crystal & space group & case & theory & result \\
\hline
rhombohedral Sc12SbAsP2S7 & R3m, no. 160 & - & ML-DFT (r2SCAN) & estimated band gap 0.0 eV \\
tetragonal Ce2Mg2Ga10Ni5(1 0 0) & P4/mmm, no. 123 & - & ML-DFT (r2SCAN) & surface energy γ 1.2 J/m² \\
orthorhombic BAl7O12 & Pmmn, no. 59 & neutral B vacancy, B-rich & ML-DFT (r2SCAN) & E_form 9.9 eV \\
triclinic La2CrO2Se2 & P-1, no. 2 & - & ML-DFT (r2SCAN) & estimated band gap 0.9 eV \\